{"formula": "In4Pd4Se5S5", "sg": "Pmc21", "case": "interstitial S", "xc": "an ML model of the study of a defect (r2SCAN+rVV10, against HSE06's band edges)", "remark": "further charges may be stable", "formation energy of the defect with the Fermi level at mid-gap, under growth conditions that favour it [eV]": 1.3}
{"formula": "YGa4N5", "sg": "Pmn21", "case": "Pd on Y's site", "xc": "an ML model of the study of a defect (r2SCAN, against HSE06's band edges)", "remark": "further charges may be stable", "formation energy of the defect with the Fermi level at mid-gap, under growth conditions that favour it [eV]": 3.8}